Surrogate-model predictions

At the surrogate r2SCAN+rVV10 level, Pm-3m YZn(111) on P21/c Ag2SiS3(10-1) (remark: this method failed a lab check: work of separation) shows a work of interfacial separation of 1.53 J m⁻². At the surrogate r2SCAN+rVV10 level, fcc Au(111) deposited on D03 Fe3Al(100) shows a work of interfacial separation of 3.37 J m⁻². According to surrogate r2SCAN+rVV10, P6/mmm YbSi2(11-21) on Fm-3m Fe3Si(110) has a work of interfacial separation of 2.77 J m⁻². At the surrogate r2SCAN+rVV10 level, orthorhombic ScGe(001) deposited on orthorhombic In4Se3(010) (remark: this method failed a lab check: work of separation) shows a work of interfacial separation of 0.62 J m⁻². According to surrogate r2SCAN+rVV10, cubic CdTe(110) deposited on cubic GaN(100) has a work of interfacial separation of 1.72 J m⁻². According to surrogate r2SCAN+rVV10, I4/mmm Y2BiO2(001) on I4/mmm Mn3Ga(001) has a work of interfacial separation of 2.6 J m⁻². According to surrogate r2SCAN+rVV10, rhombohedral Zr3O(10-11) deposited on bcc Mo(110) has a work of interfacial separation of 3.64 J m⁻². At the surrogate r2SCAN+rVV10 level, rock-salt LaBi(100) deposited on tetragonal PrOCl(001) (remark: this method failed a lab check: work of separation) shows a work of interfacial separation of 0.32 J m⁻². According to surrogate r2SCAN+rVV10, tetragonal HfSiS(001) deposited on antiperovskite K3AuO(110) (remark: this method failed a lab check: work of separation) has a work of interfacial separation of 0.32 J m⁻². According to surrogate r2SCAN+rVV10, cubic LaSn3(100) deposited on tetragonal BaNb4O6(001) has a work of interfacial separation of 1.29 J m⁻². According to surrogate r2SCAN+rVV10, cubic Rb2O(110) deposited on SiO2(100) (P41212) has a work of interfacial separation of 3.57 J m⁻². According to surrogate r2SCAN+rVV10, cubic BaSnO3(110) deposited on tetragonal CuGaTe2(110) has a work of interfacial separation of 1.22 J m⁻². According to surrogate r2SCAN+rVV10, hexagonal Hf(10-10) deposited on tetragonal NbAs(001) has a work of interfacial separation of 4.4 J m⁻². According to surrogate r2SCAN+rVV10, monoclinic TaSe3(001) deposited on rhombohedral PdCoO2(01-12) has a work of interfacial separation of 0.66 J m⁻². According to surrogate r2SCAN+rVV10, cubic ScPt3(110) deposited on tetragonal Si3Ge(112) [diamond structure (110)] (remark: this method failed a lab check: work of separation) has a work of interfacial separation of 4.26 J m⁻². According to surrogate r2SCAN+rVV10, P6/mmm AlB2(10-12) on Imma SiB3(100) (remark: this method failed a lab check: work of separation) has a work of interfacial separation of 3.03 J m⁻². According to surrogate r2SCAN+rVV10, fcc Cu(111) deposited on C15 NdMg2(100) has a work of interfacial separation of 2.32 J m⁻². According to surrogate r2SCAN+rVV10, tetragonal CrO2(110) deposited on hexagonal CdSe(10-10) (remark: this method failed a lab check: work of separation) has a work of interfacial separation of 0.71 J m⁻². According to surrogate r2SCAN+rVV10, cubic MgPd(100) deposited on tetragonal Zr9S2(001) has a work of interfacial separation of 3.92 J m⁻². According to surrogate r2SCAN+rVV10, chalcopyrite AgInTe2(110) deposited on tetragonal BaTiO3(210) has a work of interfacial separation of 0.78 J m⁻². According to surrogate r2SCAN+rVV10, rhombohedral Ba2BiSbO6(0001) deposited on monoclinic BiVO4(11-1) has a work of interfacial separation of 0.89 J m⁻². At the surrogate r2SCAN+rVV10 level, cubic TiW(110) [bcc (110)] deposited on tetragonal Cu2S(100) (remark: this method failed a lab check: work of separation) shows a work of interfacial separation of 2.6 J m⁻². According to surrogate r2SCAN+rVV10, tetragonal Hf3Ge(100) deposited on fcc Pd(100) has a work of interfacial separation of 5.15 J m⁻². At the surrogate r2SCAN+rVV10 level, cubic HfRu(110) deposited on hexagonal Hf(10-10) shows a work of interfacial separation of 3.9 J m⁻². At the surrogate r2SCAN+rVV10 level, orthorhombic IrSi(011) deposited on orthorhombic BaSiO3(001) (remark: this method failed a lab check: work of separation) shows a work of interfacial separation of 1.45 J m⁻². According to surrogate r2SCAN+rVV10, hexagonal Tm(10-10) deposited on rhombohedral La4Ti3O12(10-14) (remark: this method failed a lab check: work of separation) has a work of interfacial separation of 2.61 J m⁻². At the surrogate r2SCAN+rVV10 level, cubic CoAl2O4(100) deposited on PbFCl-type NdOCl(001) shows a work of interfacial separation of 1.54 J m⁻². According to surrogate r2SCAN+rVV10, cubic ZrRu(100) deposited on cubic TaN(100) has a work of interfacial separation of 5.2 J m⁻². At the surrogate r2SCAN+rVV10 level, Ir(111) on W5Si3(101) (remark: this method has passed no lab check, and failed one on pairs that react) shows a work of separation (WoS) of 5.19 J m⁻². At the surrogate r2SCAN+rVV10 level, hexagonal Ti2AlC(0001) deposited on C15 ScNi2(111) shows a work of interfacial separation of 4.61 J m⁻². At the surrogate r2SCAN+rVV10 level, tetragonal HfH2(101) deposited on monoclinic Ca3V2O8(100) (remark: this method failed a lab check: work of separation) shows a work of interfacial separation of 1.36 J m⁻². According to surrogate r2SCAN+rVV10, CuAu(101) on B-ended MgB2(10−14) (remark: this method has passed no lab check, and failed one on pairs that react) has a work of separation (WoS) of 2.15 J m⁻².